Estimates, from a fitted model

the potassium praseodymium bromide K₃PrBr₆: ML-estimated temperature of fusion = 910 kelvin

In GaN₀.₈As₀.₂, ML-estimated melting point is 2444 K.

The standard ML-estimated melting temperature of Ge₀.₂Zn₀.₈ is 550 kelvin.

Bear in mind that the niobium phosphide NbP₃ has an ML-estimated melting temperature of 1200 K.